Estimates, from a fitted model

# ML-estimated elastic constant C44 [GPa]; ML-estimated formation enthalpy [eV/atom]
Zr0.95Ce0.05O2: 74, -3.8
Ag2 O9 Ta2 Zn3: 36.0, -2.1
Nb0.51Mo0.49: 56, -0.13
Ag0.8Ta0.2 (space group P6_3/mmc, hexagonal): 46.0, 0.18
Fe1 Ni2 Sn1: 90, -0.19
Ga3 La1: 45.6, -0.59
Br2 Li4 O1: 28.2, -1.9
Sc1 V2 (space group Fd-3m, cubic): 23.3, -0.02
Al1 K1 S2: 12.7, -1.6
C1 Ir1: 102, 0.21
Fe2.62Ti0.38O4: 65, -1.9
selenium(VI) fluoride (SeF6): 2.46, -1.6
Mn5 Sn3 (space group I4/mcm, tetragonal): 48.4, -0.10
Hf1 Nb3: 21.7, -0.07
B2 C1 Lu1 Zn2: 83, -0.41
Cr7 Ge1: 111, -0.05